ML-r2SCAN+rVV10 predicts that cubic FeNi₃(111) grown on tetragonal Pd₄Se(110) has a shortest interatomic distance across the interface of 2.46 Å.
ML-r2SCAN with spin–orbit coupling gives ordered Zr₀.₅Ti₀.₅S₂ in P2₁/c, No. 14 a hole-band spin splitting of 0.00 meV.
ML-DFT-r2SCAN gives Ca2HfSi5Se12 in P312 a predicted minimum direct energy gap of 1.80 eV.
ML-DFT-r2SCAN gives La₂Ca₃Ni₉P₇ in P3̄, No. 147 an elastic tensor component C33 of 190 GPa.
ML-DFT-r2SCAN gives Mo₂SbS₂ in Pm3̄m, No. 221 a total magnetic moment per atom of 0.000 Bohr magnetons per atom.
ML-DFT-r2SCAN predicts that Ba2Zn4Rh3Sn in P-4m2 has a width of the hyperbolic frequency range of 0.000 eV.
ML-r2SCAN with spin–orbit coupling gives C₁₃H₁₁Br₂HfO in P1̄, No. 2 a valence-band spin-splitting strength α_v of 0.0000 eV Å.
ML-r2SCAN+U gives La₂Ti₃AlSiAgO₁₃ in P1̄, No. 2 an atomic volume of 12.3 Å³/atom.
ML-r2SCAN+rVV10 gives Ag₂BeSiTe₄ in I4̄2m, No. 121 a mean phonon frequency of 161 cm⁻¹.
ML-r2SCAN+rVV10 gives cubic iron monosilicide (100) grown on cubic beryllium selenide (100) an interface dipole potential of -0.63 eV.
ML-DFT-r2SCAN gives Cu4Ni3Rh2 in C2/m a maximum Drude plasma frequency of 4.71 eV.
ML-r2SCAN+rVV10 shifted to the HSE06 gap gives BaCa₂MgS₄ in Cmcm, No. 63 a birefringence (λ = 589 nm) of 0.0198.